{"compound": "CoSi(110)/BaI2(001)", "method": "ML-r2SCAN+rVV10", "remark": "this method failed a lab check", "work per unit area to separate the interface into two free surfaces [J/m²]": 0.49}
{"compound": "InIrLa4", "space_group": "F-43m", "method": "ML-r²SCAN", "formation enthalpy [eV/atom]": -0.60}
{"compound": "KSb0.25Ta0.75O3/KNb0.5Ta0.5O3, strained to KTaO3 (001)", "method": "an ML model of a dielectric-dependent hybrid+SOC", "remark": "this method failed a lab check", "VBO (KTa0.75Sb0.25O3 relative to KTa0.5Nb0.5O3) [eV]": -0.30}
{"compound": "AgBaTe4F19", "space_group": "R-3m", "method": "ML-r2SCAN and r2SCAN+rVV10", "εs": 10.6}
{"compound": "non-crystalline Te-Ge-Nb-Al-O (cation ratio Te:Ge:Nb:Al = 83:8:6:3)", "method": "ML-r2SCAN+rVV10", "remark": "a learned potential made the glass", "volumetric mass density [g/cc]": 5.39}
{"compound": "Cu4HfSi2(121) surface", "space_group": "Pnma", "method": "ML-r²SCAN", "WF [eV]": 4.61}
{"compound": "SnMg2SiAs4", "space_group": "I-4", "system": "H_i center", "method": "an ML model of the study of a defect (r2SCAN, against HSE06's band edges)", "remark": "further charges may be stable", "defect formation energy at mid-gap under the most favorable growth conditions [eV]": 1.60}
{"compound": "I4/mmm WSi2(001) on Pna21 ZnCl2(110)", "method": "ML-r2SCAN+rVV10", "remark": "this method failed a lab check", "work per unit area to separate the interface into two free surfaces [J/m²]": 0.76}
{"compound": "InAgGeS4", "space_group": "I-4", "system": "In_Ge center", "method": "ML-HSE06", "remark": "further charges may be stable", "acceptor ionization energy (0/1-) [eV]": 0.39}
{"compound": "Fe2GaCaF10", "space_group": "R-3", "method": "ML-r2SCAN+U", "bulk modulus K [GPa]": 29.6}
{"compound": "Pd6Ti5Mg(051) surface", "space_group": "Immm", "method": "ML-r²SCAN", "γ_surf [J/m²]": 1.67}
{"compound": "amorphous Al0.6B0.4O1.5/MoS2 monolayer interface", "method": "ML-r2SCAN with hybrid band edges", "remark": "a learned potential made the glass; this method failed a lab check", "conduction-edge offset (Al0.6B0.4O1.5 relative to MoS2) [eV]": 2.68}
{"compound": "F-43m ZnS(110) on Pnma SnSe(100)", "method": "ML-r2SCAN+rVV10 with HSE06 band edges", "VBO (ZnS relative to SnSe) [eV]": -1.50}
{"compound": "V4SiC2", "space_group": "Cmcm", "system": "Va_C× center, C-rich", "method": "ML-r²SCAN", "energy of formation [eV]": 1.57}
{"compound": "CuCsCl2", "space_group": "R-3m", "method": "ML-r2SCAN and r2SCAN+rVV10", "high-frequency dielectric constant": 2.52}
{"compound": "CuMgS2O8(10-2) surface", "space_group": "P21/c", "system": "from the bulk band edges", "method": "ML-r²SCAN", "ionization potential (IP) [eV]": 7.88}